| Formula | Symmetry | Case | Method | Result |
|---|---|---|---|---|
| Au2Cu9Sb | P4/mmm | - | ML-r²SCAN | lowest plasma frequency ωp 5.96 eV |
| Pd2Fe7Ti9U3 | P6/mmm | - | ML-r²SCAN | saturation magnetization 0.098 T |
| Rh4Ir3MoTi4 | Immm | - | ML-r²SCAN | maximum on-site magnetic moment 0.41 μ_B |
| In4Ga2Se6O3 | I41md | - | ML-r²SCAN+rVV10 | mh (∥ ab) 0.86 m_e |
| Pt2CaO5 | I-43d | - | ML-r²SCAN + SOC | spin-orbit-induced spin splitting in the conduction band 0.3 meV |
| Zn6Se7 | C2/c | (010) slab, from the bulk band edges | ML-r²SCAN+rVV10 | E_vac − E_CBM 4.25 eV |
| BaY2O4 | Pnma | - | ML-r²SCAN shifted to the HSE06 gap | long-wavelength index of refraction 1.94 |
| Nb2Ca2O7 | Cmcm | - | ML-r²SCAN+rVV10 | modulus of elasticity in tension 181 GPa |